Surrogate-model predictions

Crystal; Symmetry; Case; Functional; Result
monoclinic HfO2; -; first-neighbour pair formed by the Re_Hf substitutional defect and F substituting for O; estimated HSE06; neutral binding energy 1.01 eV
4H-SiC; -; Sn_Si-N_i pair; ML-HSE06; fixed-charge binding energy for Sn_Si(0) + N_i(+2) → Sn_Si–N_i(+2) -0.07 eV
wurtzite GaN; P63mc; nearest-neighbour configuration of interstitial Ga and a single Ga interstitial; estimated HSE06; energy released by the reaction Ga_i(+1) + Ga_i(+1) + 2 e⁻ → Ga_i–Ga_i(0) 1.37 eV
silicon; -; vacancy of Si next to interstitial C; ML-HSE06; binding energy (positive if they attract) (v_Si(-1) + C_i(0) → v_Si–C_i(-1)) 3 eV
theta-Al2O3; -; Sn_Al-Cl_i pair; estimated HSE06; binding energy (Fermi level at the conduction band's bottom) 0.3 eV
diamond-cubic Ge; Fd-3m; V_Ge-Cu_i complex; ML-predicted HSE06; neutral complex dissociation energy 1.75 eV
alpha-quartz SiO2; -; nearest-neighbour pair of substitutional S on the O site and Fe on the Si sublattice; ML-estimated HSE06; binding energy for all-neutral constituents 1.8 eV
β-Ga2O3; -; extra, interstitial Na atom beside a Mo_Ga substitution; surrogate HSE06; binding energy (positive if they attract) (Mo_Ga(+2) + Na_i(+1) → Mo_Ga–Na_i(+3)) -0.7 eV
wurtzite AlN; -; nearest-neighbour pair of a single As atom replacing N and Ca occupying one Al site; ML-estimated HSE06; pair binding energy for a Fermi level at the conduction band's bottom -0.27 eV
monoclinic ZrO2; -; In-on-Zr substitution paired with one F atom in an interstitial position at nearest-neighbour distance; ML-predicted HSE06; defect-pair binding energy for In_Zr(-1) + F_i(-1) → In_Zr–F_i(-2) -0.02 eV